Machine-learning estimates for materials that may not exist:

With ML-r²SCAN, quasi-harmonic to first order, we obtain for Cu3NiCo [No. 44] a mean linear thermal expansion coefficient at 300 K from r2SCAN of 13.5 ×10⁻⁶ K⁻¹.
With ML-r²SCAN, quasi-harmonic to first order, we obtain for HfZrPd2 [P1] a mean linear thermal expansion coefficient at 300 K from r2SCAN of 9.1 ×10⁻⁶ K⁻¹.
Calculations on Al2Fe2Te2PbO13 [No. 11] with ML-r²SCAN, quasi-harmonic to first order yield a mean linear thermal expansion coefficient at 300 K from r2SCAN of 6.4 ×10⁻⁶ K⁻¹.
With ML-r2SCAN, we obtain for Y2Hf [C2/m] an average linear thermal expansivity at T = 300 K of 8.8 ×10⁻⁶ K⁻¹.
With ML-r2SCAN, we obtain for ReGa2Ba2Ge2C [No. 12] an average linear thermal expansivity at T = 300 K of 12.7 ×10⁻⁶ K⁻¹.
With ML-r2SCAN, we obtain for CaGeV2O8 [No. 15] an average linear thermal expansivity at T = 300 K of 8.7 ×10⁻⁶ K⁻¹.
With ML-r²SCAN, quasi-harmonic to first order, we obtain for PtPd5Zr2Ge [No. 8] a mean linear thermal expansion coefficient at 300 K from r2SCAN of 10.9 ×10⁻⁶ K⁻¹.
Calculations on AgBS2 [No. 122] with ML-r2SCAN yield an average linear thermal expansivity at T = 300 K of 8.9 ×10⁻⁶ K⁻¹.
With ML-r²SCAN+rVV10, quasi-harmonic to first order, we obtain for Mo6InV3S12 [No. 14] a mean linear thermal expansion coefficient at 300 K from r2SCAN of 11.6 ×10⁻⁶ K⁻¹.
Calculations on Li6Fe2O [Fm-3m] with ML-r2SCAN yield an average linear thermal expansivity at T = 300 K of 29.7 ×10⁻⁶ K⁻¹.
Calculations on Cu2Sc [No. 227] with ML-r2SCAN yield an average linear thermal expansivity at T = 300 K of 13.6 ×10⁻⁶ K⁻¹.
With ML-r2SCAN, we obtain for LiAlSe2O8 [No. 81] an average linear thermal expansivity at T = 300 K of 18.4 ×10⁻⁶ K⁻¹.
With ML-r²SCAN, quasi-harmonic to first order, we obtain for Ta2TiB2 [No. 127] a mean linear thermal expansion coefficient at 300 K from r2SCAN of 5.5 ×10⁻⁶ K⁻¹.
Calculations on Y5Ge6 [No. 65] with ML-r²SCAN, quasi-harmonic to first order yield a mean linear thermal expansion coefficient at 300 K from r2SCAN of 13.0 ×10⁻⁶ K⁻¹.
Calculations on phenacite (beryllium silicate) with ML-r²SCAN, quasi-harmonic to first order yield a mean linear thermal expansion coefficient at 300 K from r2SCAN of 3.0 ×10⁻⁶ K⁻¹.
With ML-r²SCAN, quasi-harmonic to first order, we obtain for Ta2Ga7Ni35Ge15 [R-3m] a mean linear thermal expansion coefficient at 300 K from r2SCAN of 12.8 ×10⁻⁶ K⁻¹.
With ML-r2SCAN, we obtain for BeMgC [No. 113] an average linear thermal expansivity at T = 300 K of 9.2 ×10⁻⁶ K⁻¹.
With ML-r2SCAN, we obtain for Pd2GaAl2Sc [No. 62] an average linear thermal expansivity at T = 300 K of 12.1 ×10⁻⁶ K⁻¹.
Calculations on Pd8As [No. 65] with ML-r²SCAN, quasi-harmonic to first order yield a mean linear thermal expansion coefficient at 300 K from r2SCAN of 12.9 ×10⁻⁶ K⁻¹.
Calculations on Hf4YN6 [No. 57] with ML-r²SCAN, quasi-harmonic to first order yield a mean linear thermal expansion coefficient at 300 K from r2SCAN of 6.8 ×10⁻⁶ K⁻¹.
With ML-r2SCAN, we obtain for Sr2Si [I4/mcm] an average linear thermal expansivity at T = 300 K of 15.9 ×10⁻⁶ K⁻¹.
With ML-r²SCAN+rVV10, we obtain for Sb2Se2S [No. 160] an average linear thermal expansivity at T = 300 K of 17.2 ×10⁻⁶ K⁻¹.
Calculations on TiScC2 [No. 194] with ML-r2SCAN yield an average linear thermal expansivity at T = 300 K of 7.0 ×10⁻⁶ K⁻¹.
Calculations on BeHfAs2 [No. 156] with ML-r²SCAN, quasi-harmonic to first order yield a mean linear thermal expansion coefficient at 300 K from r2SCAN of 8.5 ×10⁻⁶ K⁻¹.
Calculations on Nb7TiN12 [No. 6] with ML-r²SCAN, quasi-harmonic to first order yield a mean linear thermal expansion coefficient at 300 K from r2SCAN of 6.7 ×10⁻⁶ K⁻¹.
With ML-r2SCAN, we obtain for NbBi12Se20 [No. 197] an average linear thermal expansivity at T = 300 K of 18.8 ×10⁻⁶ K⁻¹.
With ML-r2SCAN, we obtain for hydrogen [No. 191] an average linear thermal expansivity at T = 300 K of 17.4 ×10⁻⁶ K⁻¹.
Calculations on SrYZr2N4 [R-3m] with ML-r2SCAN yield an average linear thermal expansivity at T = 300 K of 8.4 ×10⁻⁶ K⁻¹.
Calculations on AlFe2YSr2O7 [No. 46] with ML-r2SCAN yield an average linear thermal expansivity at T = 300 K of 10.4 ×10⁻⁶ K⁻¹.
Calculations on Pd5Ca [No. 191] with ML-r2SCAN yield an average linear thermal expansivity at T = 300 K of 12.4 ×10⁻⁶ K⁻¹.
With ML-r2SCAN, we obtain for InLa3N [No. 221] an average linear thermal expansivity at T = 300 K of 8.6 ×10⁻⁶ K⁻¹.
With ML-r²SCAN+rVV10, quasi-harmonic to first order, we obtain for ZnCd2BeTe4 [No. 82] a mean linear thermal expansion coefficient at 300 K from r2SCAN of 7.3 ×10⁻⁶ K⁻¹.